CsK$_{3}$NaAgBi$_{2}$ (No. 2) was studied in ML-r²SCAN+rVV10 shifted to the HSE06 gap, where its birefringence (λ = 589 nm) equals 1.2.
Within ML-r2SCAN meta-GGA, CoPd$_{2}$Pt$_{9}$ intermetallic (No. 123) is found to have a highest plasma frequency ω$_{p}$ in any direction of 5.9 eV.
Within ML-r2SCAN meta-GGA, MgPd$_{4}$Ag intermetallic (No. 216) (remark: probably metallic, and in good metals electrons carry most of the heat) is found to have a lower limit of lattice thermal conductivity of 0.78 W/(m·K).
Within ML-r²SCAN+rVV10, CsInZrTe$_{4}$ (cesium indium zirconium telluride) (No. 6) is found to have an estimated lowest direct bandgap of 0.6 eV.
BaCd$_{3}$(CO$_{3}$)$_{4}$ (No. 155) was studied in ML-r²SCAN shifted to the HSE06 gap, where its RI at 589 nm (along c) equals 1.6.
Within ML-r²SCAN with HSE06 band edges, a Ge-on-C antisite in GeC (No. 160) (under the most favorable growth conditions for the defect) (remark: further charges may be stable) is found to have an E$_{f}$(q = 0, E$_{F}$ = E$_{VBM}$) of 3.3 eV.
ZnY$_{2}$O$_{4}$ (zinc yttrium oxide) (No. 227) (absolute temperature 300 K) was studied in ML-r2SCAN meta-GGA, where its median mean free path (MFP) of heat-conducting phonons equals 55 nm.
Ag$_{2}$HgSiSe$_{2}$S$_{2}$ (No. 5) was studied in ML-r²SCAN+rVV10, where its K/G equals 3.6.
Within ML-r²SCAN shifted to the HSE06 gap, Zn$_{3}$As$_{2}$O$_{6}$ (No. 55) is found to have a direct absorption edge (α = 1 μm⁻¹) of 5.1 eV.
Zn-site vanadium in YZnPO (No. 166) (under the most favorable growth conditions for the defect) was studied in ML-r²SCAN with HSE06 band edges (remark: further charges may be stable), where its E$_{f}$(q = +2, E$_{F}$ = E$_{VBM}$) equals 0.5 eV.
Within ML-r²SCAN+U, SnNiF$_{6}$ (tin nickel fluoride) (No. 148) is found to have a spacing of the two lowest conduction bands in the spin channel of the CBM of 1.3 eV.
Within ML-r2SCAN meta-GGA, Mg2(PO4)Cl (Pna21) is found to have a band gap pressure coefficient of 74 meV/GPa.